# Neural-network predictions for possibly hypothetical materials (not simulated directly)

B5K3O9 in P2_12_12_1, No. 19 / ML-DFT-r2SCAN / hole effective mass 24 m_0
Al7Ga2P11SiZn in Pmm2, No. 25 / ML-DFT-r2SCAN / K_0 90 GPa
arsenic telluride (001)/Bi2MoO6(110) stack / ML-r²SCAN+rVV10 with HSE06 band edges / valence band offset (As2Te3 relative to Bi2MoO6) 2.3 eV
R32 Ni3Se2(10-11) on Fm-3m SrF2(111) / ML-r²SCAN+rVV10 (remark: this method failed a lab check) / ideal work of separation (W_sep) 0.4 J/m2
AlMoZn4 in I-4m2 / ML-DFT-r2SCAN / Drude plasma energy ħΩ_p 4.0 eV
FLiO4V4 in I4/m, No. 87 / ML-DFT-HSE06 / predicted bandgap energy 2.8 eV
BiF9MgSi in R3c, No. 161, V_F center / ML-r²SCAN with HSE06 band edges (remark: further charges may be stable) / charge-state transition level (+/0) referenced to the VBM 5.1 eV
ZrCu5/In2AsP(001) / ML-r²SCAN with HSE06 band edges (remark: this method failed a lab check) / E_c − E_F at the interface -0.1 eV
Ba5Si2N6 in C2/m, interstitial Si / ML-DFT-HSE06 (remark: further charges may be stable) / charge-state transition level (+/0) referenced to the VBM 1.7 eV
amorphous Mg36Si33Sc31 oxide / ML-DFT-r2SCAN (remark: a learned potential made the glass) / predicted band gap E_g including band-tail states 4.3 eV
Ca4O9Sb2 in P-3c1, No. 165 / ML-DFT-r2SCAN / effective mass of electrons 0.5 m_0
Cd2OS in I-42d, No. 122 / ML-DFT-r2SCAN / modulus of rigidity (G) 17 GPa
CdS2Zn in Pmn2_1, No. 31 / ML-GW (G0W0@r²SCAN) / predicted bandgap energy 2.8 eV
Cu2O6Ru(011) slab in P1, No. 1 / ML-DFT-r2SCAN / surface energy γ 0.4 J/m2
Ge6Mg3Y in Cmmm, No. 65 / ML-DFT-PBEsol / modulus of rigidity (G) 22 GPa
Al2AsLiS2 in I-4m2, No. 119, temperature: 300 / ML-DFT-r2SCAN / isotopically pure average lattice thermal conductivity at 300 K (r2SCAN, BTE) 34 W/(m K)
crystalline TiAlC2 on amorphous Al2O3 with 2 O/nm² between them / ML-DFT-r2SCAN (remark: a learned potential made the glass; this method failed a lab check) / effective work function 3.5 eV
Sc2PdIn5 in Pbam / ML-DFT-r2SCAN / Drude plasma energy ħΩ_p 4.2 eV
Ba2O4Pt in Pbam, No. 55 / ML-DFT-r2SCAN (remark: without LO-TO splitting) / highest optical phonon frequency at Γ 565 cm^-1
S8Sc4Y3 in C2/m, No. 12 / ML-DFT-r2SCAN / predicted bandgap energy 0.0 eV
AlIn2O8Ta in Cmmm, No. 65 / ML-DFT-r2SCAN / effective mass of electrons 1.5 m_0
FeGa2MnNi12(112) slab in P4/mmm, No. 123 / ML-DFT-r2SCAN / WF 4.8 eV
CuS2Sc in P2/m, No. 10, V_Sc center / ML-DD-RSH-CAM (remark: further charges may be stable) / acceptor ionization energy (0/-) 0.3 eV
N2NaPa in R-3m, No. 166, Pa and N on each other's sites, charge: 0 / ML-DFT-r2SCAN / total energy change on exchanging the positions of two nearby atoms 10.4 eV
a-B2O3-Al2O3-SiO2-MgO (19.1 mol% SiO2, 17.4 mol% Al2O3 and 7 mol% MgO, balance B2O3) / ML-DFT-r2SCAN (remark: a learned potential made the glass) / static k value 4.3
cobalt aluminide/c-BN(110) / ML-DFT-r2SCAN / interfacial energy γ 3.8 J/m2
Ag2Cl4LiNa in Pmn2_1, No. 31 / ML-r²SCAN+rVV10 / formation energy per atom -1.3 eV per atom
AsNb2Ni2Pd2S8 in P3m1, No. 156 / ML-r²SCAN+rVV10 / predicted bandgap energy 0.0 eV
CrFeO6Y in P-31m, No. 162 / ML-r²SCAN+U / K_0 163 GPa
palladium(111) deposited on baddeleyite-structured hafnium oxide (001) / ML-r²SCAN+rVV10 with HSE06 band edges / E_c − E_F at the interface 2.3 eV
Ge3Sr5(112) slab in P4/ncc, No. 130 / ML-DFT-r2SCAN / WF 2.2 eV
a-Si0.88Y0.07Sc0.05O1.01N0.62 / an ML model of a learned potential / specific mass 2.9 g/cc